Estimated by a model fitted to DFT

{"compound": "I41/amd Sn(101) on Pm-3m Ni3Si(100)", "method": "ML-predicted r2SCAN+rVV10", "interface separation energy [J/m²]": 3.53}
{"compound": "Ti(10-11) grown on Si3Ge(210) [diamond structure (310)]", "method": "ML-predicted r2SCAN+rVV10", "remark": "this method failed a lab check: work of separation", "interface separation energy [J/m²]": 3.69}
{"compound": "NiGe(001) grown on Bi2TeO6(010)", "method": "ML-predicted r2SCAN+rVV10", "remark": "this method failed a lab check: work of separation", "interface separation energy [J/m²]": 1.73}
{"compound": "Mo2GaC(0001) grown on VH2(111)", "method": "ML-predicted r2SCAN+rVV10", "interface separation energy [J/m²]": 4.95}
{"compound": "BaAg5(11-21) grown on Nb5Si3(101)", "method": "ML-predicted r2SCAN+rVV10", "interface separation energy [J/m²]": 2.55}
{"compound": "R-3m KErS2(10-14) on R-3m KDyS2(10-14)", "method": "ML-predicted r2SCAN+rVV10", "interface separation energy [J/m²]": 1.13}
{"compound": "CaTi2O4(021) grown on Cu(111)", "method": "ML-predicted r2SCAN+rVV10", "interface separation energy [J/m²]": 2.63}
{"compound": "δ-NbN(100) grown on MgAu(110)", "method": "ML-predicted r2SCAN+rVV10", "interface separation energy [J/m²]": 1.7}
{"compound": "interface between CuPd(110) and CoSi2(110)", "method": "ML-predicted r2SCAN+rVV10", "remark": "this method has passed no lab check, and failed one on pairs that react", "work of interfacial separation per unit area [J/m²]": 3.72}
{"compound": "TaSe3(001) grown on TiGa3(112)", "method": "ML-predicted r2SCAN+rVV10", "interface separation energy [J/m²]": 1.04}
{"compound": "RuAl(110) grown on LaNi2(111)", "method": "ML-predicted r2SCAN+rVV10", "interface separation energy [J/m²]": 2.97}
{"compound": "Ti3Ge(101) grown on Nb5Ge3(101)", "method": "ML-predicted r2SCAN+rVV10", "interface separation energy [J/m²]": 4.22}